We used a machine-learned model to estimate what the named method would give for every value below; these are not calculations or measurements. Some random noise has been added.

Method: ML-r2SCAN+rVV10; property: separation energy per unit area (after relaxation, impurity kept on the side that minimizes the energy); structure: a layer of Li(110) on a substrate of Si3N4(0001) (α-silicon nitride structure) with O impurities at 6.7e14 cm⁻² sandwiched between them (remark: this method failed its lab check); value: 2.30 J/m².
For the film-substrate work of separation (including relaxation, with the impurity remaining on the surface where it is more stable) for Cu(111) on La2SiO5(100) (X1 oxyorthosilicate structure) with an amount of Mn equivalent to 0.28 ML where the two meet (remark: this method failed a lab check: a work of adhesion's change between two substrates), the ML-r2SCAN+rVV10 value is 1.6 J/m².
Based on ML-r2SCAN, the relaxed interfacial work of separation for In(101) on N-ended Ta2N(-12-11) (ε-Fe2N structure) with 0.55 ML of B trapped beneath the film (remark: not checked against measurements) is estimated at 1.1 J/m2.
For an interface holding B impurities at 1.2e15 cm⁻² between TiN(001) and polar orthorhombic hafnia-type ZrO2(210) (remark: not checked against measurements), the relaxed film-substrate work of separation expected from ML-r2SCAN is about 0.69 J/m².
For the relaxed separation work (lower of the values for leaving the impurity on the film or on the substrate) of Au(111) deposited over B at a dose of 6.4e14 cm^-2 on Co2Si-type Ni2Si(210) (remark: this method has passed no lab check, and failed one on pairs that react), ML-r2SCAN+rVV10 yields about 2.59 J/m².
Property: relaxed work of separation (impurity left on the energetically preferred surface); system: RuAl(110) on YAlO3(100) (orthorhombic perovskite structure) with B at a dose of 2.6e14 cm^-2 between them (remark: this method failed a lab check: a work of adhesion's change between two substrates); ML-r2SCAN+rVV10 value: 1.7 J/m².
ML-r2SCAN+rVV10 puts the relaxed work of separation (cost per unit area of detaching the film, with the impurity on the more favourable face) for a layer of Pb(001) on a substrate of RhSi(110) (FeSi structure) with Mg impurities at 1.0e15 cm⁻² sandwiched between them (remark: this method has passed no lab check, and failed one on pairs that react) at about 1.33 J/m².
Turning to Cu(111) in contact with BaO-ended cubic perovskite-type BaZrO3(001) across an interface containing an amount of H equivalent to 2/3 ML (remark: this method failed a lab check: a work of adhesion's change between two substrates), the ML-r2SCAN+rVV10 relaxed separation work (lower of the values for leaving the impurity on the film or on the substrate) amounts to 0.8 J/m².
Result for Cu(111) in contact with rock salt-type LiF(110) across an interface containing 1.3e15 O atoms per square centimetre (remark: not checked against measurements), ML-r2SCAN level, relaxed work of adhesion: 0.7 J/m2.
Density functional theory with ML-r2SCAN puts the relaxed interfacial work of separation for an overlayer of Re(0001) on TaN-ended TaN(11-21) (ε-TaN structure) with B at 10.5 atoms per nm² at the buried interface (remark: not checked against measurements) at about 3.6 J/m².
When V(110) deposited over Cr at 4.0 atoms per nm² on ZrO2(110) (polar orthorhombic hafnia structure) (remark: this method failed a lab check: a work of adhesion's change between two substrates) is treated with ML-r2SCAN+rVV10, the relaxed adhesion energy (work per area to split the interface, minimized over which surface keeps the impurity) is 2.70 J/m2.
If ML-r2SCAN+rVV10 is used for the TiN(001)-on-TiO2(100) (rutile structure) interface carrying an amount of S equivalent to 0.40 ML (remark: this method failed a lab check: a work of adhesion's change between two substrates), the resulting relaxed adhesion energy (work per area to split the interface, minimized over which surface keeps the impurity) is 0.4 J/m².
The ML-r2SCAN number for the impurity-modified work of separation of Ta-ended ε-Fe2N-type Ta2N(0001) coated with Sb(0001), with P impurities at 6.9e14 cm⁻² at the boundary (remark: not checked against measurements) is 0.38 J/m2.
What does ML-r2SCAN give for the work of separation (relaxed separated slabs minus the joined interface, per unit area, with the impurity on its preferred side) of the Ni(111)/X2 oxyorthosilicate-type Y2SiO5(-111) boundary decorated with H at a dose of 6.6e14 cm^-2 (remark: not checked against measurements)? about 1.03 J/m².
If ML-r2SCAN is used for Co(0001) in contact with rutile-type TiO2(101) across an interface containing 4.0 atoms of F per square nanometre (remark: not checked against measurements), the resulting relaxed work of separation (cost per unit area of detaching the film, with the impurity on the more favourable face) is 0.97 J/m².
The value we adopt for the ML-r2SCAN relaxed work of separation (impurity left on the energetically preferred surface) of the Ta(110)-on-HfO2(001) (tetragonal zirconia structure) interface carrying 11.8 Mg atoms per square nanometre (remark: not checked against measurements) is 1.1 J/m².
